ML-r²SCAN gives Ba<sub>4</sub>RbSb<sub>3</sub>O<sub>12</sub> in Im-3m, No. 229 an E<sub>coh</sub> (SOC) of 4.86 eV atom⁻¹.